Machine-learning estimates, not calculations

At the surrogate r²SCAN+rVV10 level, tetragonal Th2N2Te (102) on top of mullite-type Bi2Al4O9 (001) shows a W_sep of 0.92 J/m2.
According to surrogate r²SCAN+rVV10, P21/c Pt5Se4(001) on Fm-3m LaH2(110) has a W_sep of 1.77 J/m2.
At the surrogate r²SCAN+rVV10 level, cubic YZn (100) on top of CsCl-type SmRh (111) shows a W_sep of 3.32 J/m2.
At the surrogate r²SCAN+rVV10 level, trigonal ZrTe2 (0001) on top of orthorhombic Cu3Sn (100) shows a W_sep of 0.57 J/m2.
At the surrogate r²SCAN+rVV10 level, trigonal La2O2S (0001) on top of orthorhombic Pb3O4 (110) shows a W_sep of 0.53 J/m2.
At the surrogate r²SCAN+rVV10 level, tetragonal YB4 (100) on top of orthorhombic Ag2BaSnSe4 (010) (remark: this method failed a lab check: work of separation) shows a W_sep of 1.96 J/m2.
According to surrogate r²SCAN+rVV10, TiO2 (112) (I4_1/amd) on top of rhombohedral NdAlO3 (01-12) has a W_sep of 1.93 J/m2.
At the surrogate r²SCAN+rVV10 level, tetragonal Bi2OS2 (001) on top of rhombohedral NaYS2 (10-14) shows a W_sep of 0.84 J/m2.
According to surrogate r²SCAN+rVV10, hexagonal YB2 (10-10) on top of tetragonal Bi2O2Se (101) (remark: this method failed a lab check: work of separation) has a W_sep of 2.24 J/m2.
At the surrogate r²SCAN+rVV10 level, Mg(0001) on MoO3(100) (molybdite structure) (remark: this method failed a lab check: a work of adhesion's change between two substrates) shows a W_sep of 3.06 J/m2.
According to surrogate r²SCAN+rVV10, orthorhombic Cu2GeTe3 (121) on top of hexagonal NbAu2 (10-10) has a W_sep of 2.86 J/m2.
According to surrogate r²SCAN+rVV10, rhombohedral SrCN2 (01-12) on top of orthorhombic Sb2Se3 (101) has a W_sep of 0.33 J/m2.
At the surrogate r²SCAN+rVV10 level, orthorhombic Nb2B3 (010) on top of L12 VRh3 (100) shows a W_sep of 4.71 J/m2.
According to surrogate r²SCAN+rVV10, rhombohedral Ti8C5 (0001) on top of rhombohedral CdCl2 (0001) (remark: this method failed a lab check: work of separation) has a W_sep of 2.24 J/m2.
According to surrogate r²SCAN+rVV10, tetragonal Ba2CaWO6 (101) on top of tetragonal CuInSe2 (103) has a W_sep of 1.15 J/m2.
According to surrogate r²SCAN+rVV10, P63/mmc PtSn(10-10) on P6/mmm BaAg5(11-21) has a W_sep of 1.56 J/m2.